Machine-learning estimates for materials that may not exist.

crystal; space group; method; highest infrared-active longitudinal optical mode frequency [cm-1]
V3LiO8; P21/m; ML-r²SCAN; 1082
SnAgScTe3; P-6m2; ML-r2SCAN and r2SCAN+rVV10; 234
GdY3Se3S3; R-3; ML-r2SCAN and PBEsol; 318
AgP3O8; C2/m; ML-r²SCAN; 1380
CaGaAsO; P63mc; ML-r²SCAN; 655
Y2MgTi7Mn8Fe14O48; P-1; ML-r²SCAN; 756
BiLaTe3; P21/m; ML-r2SCAN and r2SCAN+rVV10; 163
Na2K2SiGeO6; C2/c; ML-r²SCAN; 1020
NbSbO4; Pna21; ML-r²SCAN; 903
TlGaTe6Pb2; P1; ML-r2SCAN+rVV10 and r2SCAN; 216
MgY2Te4; Imma; ML-r2SCAN+rVV10 and r2SCAN; 245
MgP2O4; Pm; ML-r²SCAN; 1118
Y3O7Sb; R3m; ML-r²SCAN; 793
ZnKPO4; P21; ML-r²SCAN; 1172
Hg5Na4K2Se4S4; P1; ML-r2SCAN and r2SCAN+rVV10; 341
MgAg2Se2; P-3m1; ML-r2SCAN+rVV10 and r2SCAN; 257
Na3NbO4; I-43m; ML-r²SCAN; 749
BaZrAs2O8; C2/m; ML-r²SCAN; 961
Mn2TiSnO6; P-4n2; ML-r2SCAN+U and HSE06; 749
Bi4CdCa3Sr8Sb4; Cmc21; ML-r2SCAN and r2SCAN+rVV10; 199
MoSn2O5; P21/c; ML-r2SCAN and r2SCAN+rVV10; 880
La4Sn2GeO12; C2/c; ML-r²SCAN; 728
AlSbSe3S; P1; ML-r2SCAN+rVV10 and r2SCAN; 461
Mg2LiWO6; P1; ML-r2SCAN+U and HSE06; 861